Estimated by a model fitted to DFT

compound  case  method  binding energy of the +1 complex [eV]
bixbyite In2O3  S_O-F_i pair  ML-HSE06  1.32